Approximate values from a learned model for possibly hypothetical materials (not calculations).

With ML-r²SCAN, we obtain for Mn3Al3Si2N8 (P3m1, No. 156) a saturation magnetic polarisation Js of 0.005 T.